Estimates for ideal, clean interfaces

When the Gd3BiO3(001)/ThO2(111) interface is calculated with estimated r2SCAN+rVV10, the work of separation W_sep is 0.95 J m⁻².

When Pm-3m HfIr3(100) on P42/mnm IrO2(101) is calculated with estimated r2SCAN+rVV10, the work of separation W_sep is 4.48 J m⁻².

We ran estimated r2SCAN+rVV10 on the RbSmO2(10-14)/Cu2SiSe3(010) interface and found that its work of separation W_sep is 0.81 J m⁻².

When P-4m2 HgCdTe2(001) [zincblende (100)] on Fm-3m LaP(100) is calculated with estimated r2SCAN+rVV10, the work of separation W_sep is 0.59 J m⁻².

We ran estimated r2SCAN+rVV10 on Pmmn Ag3Sn(001) on P63/mmc Hf3Al3C5(0001) and found that its work of separation W_sep is 2.24 J m⁻².

When Pnnm PtO2(100) on Immm Sr2PdO3(001) is calculated with estimated r2SCAN+rVV10, the work of separation W_sep is 1.19 J m⁻².

We ran estimated r2SCAN+rVV10 on the CaO(100)/tetragonal GeO2(110) interface and found that its work of separation W_sep is 0.7 J m⁻².

We ran estimated r2SCAN+rVV10 on the VRh3(100)/CoCr2O4(100) interface (remark: this method failed a lab check: work of separation) and found that its work of separation W_sep is 3.49 J m⁻².

We ran estimated r2SCAN+rVV10 on Au(111) on top of Al-terminated 211 MAX-structured V2AlC(0001) (remark: this method has passed no lab check, and failed one on pairs that react) and found that its work of separation W_sep is 3.01 J m⁻².

We ran estimated r2SCAN+rVV10 on the Sb2Te(0001)/BaPd(111) interface and found that its work of separation W_sep is 1.12 J m⁻².

When CuPd(110) on top of rock salt-structured HfC(001) is calculated with estimated r2SCAN+rVV10 (remark: this method has passed no lab check, and failed one on pairs that react), the work of separation W_sep is 2.85 J m⁻².

We ran estimated r2SCAN+rVV10 on the Ru(10-10)/Y3Ge5(010) interface and found that its work of separation W_sep is 3.6 J m⁻².

When the TlBiS2(10-14)/LaYO3(100) interface is calculated with estimated r2SCAN+rVV10, the work of separation W_sep is 0.96 J m⁻².

When R-3c NaNO3(0001) on R-3 CaPdF6(01-12) is calculated with estimated r2SCAN+rVV10, the work of separation W_sep is 0.52 J m⁻².

When the HoHg(110)/Na(111) interface is calculated with estimated r2SCAN+rVV10, the work of separation W_sep is 0.94 J m⁻².

When the TiAl(101)/W5Si3(100) interface is calculated with estimated r2SCAN+rVV10, the work of separation W_sep is 2.95 J m⁻².

We ran estimated r2SCAN+rVV10 on the TaSe3(001)/TiNiSn(110) interface (remark: this method failed a lab check: work of separation) and found that its work of separation W_sep is 1.65 J m⁻².

When the Nb6C5(11-1)/W2C(111) interface is calculated with estimated r2SCAN+rVV10, the work of separation W_sep is 4.61 J m⁻².

We ran estimated r2SCAN+rVV10 on I-4 Zr3Te(100) on I-4 ZnGa2Se4(100) (remark: this method failed a lab check: work of separation) and found that its work of separation W_sep is 2.25 J m⁻².

When the Zn(0001)/NbGa3(001) interface is calculated with estimated r2SCAN+rVV10, the work of separation W_sep is 2.19 J m⁻².

When Fm-3m AcH2(111) on Im-3m K(100) is calculated with estimated r2SCAN+rVV10, the work of separation W_sep is 0.36 J m⁻².

We ran estimated r2SCAN+rVV10 on Pm-3m NbO(110) on Fm-3m KI(110) (remark: this method failed a lab check: work of separation) and found that its work of separation W_sep is 0.49 J m⁻².

When I4/mcm V5Si3(110) on P63/mmc Nd(0001) is calculated with estimated r2SCAN+rVV10, the work of separation W_sep is 3.11 J m⁻².

When CoAl(110) on top of FeSi-structured CoSi(001) is calculated with estimated r2SCAN+rVV10 (remark: this method has passed no lab check, and failed one on pairs that react), the work of separation W_sep is 3.6 J m⁻².